Mn3Er2Si3 (P6_3/mcm) by ML-r2SCAN, quasi-harmonic to first order => mean linear thermal expansion coefficient at 300 K from r2SCAN 11.2 ppm/K